Surrogate-model predictions

At the estimated HSE06 level, the Sr–Ba complex (Sr(Hf)–Ba(Hf)) in monoclinic hafnium dioxide (P21/c) (remark: shallow levels aren't counted) shows a (0/−2) thermodynamic transition level above the valence band edge of 1.55 eV.